Within ML-r²SCAN, Al₃GaHf₂ in R3̄m is found to have a shear modulus of 105 GPa.
Ni₃La on top of a-SiO₂ was studied in ML-r²SCAN (remark: a learned potential made the glass; this method failed a lab check), where its effective work function (EWF) equals 3.3 eV.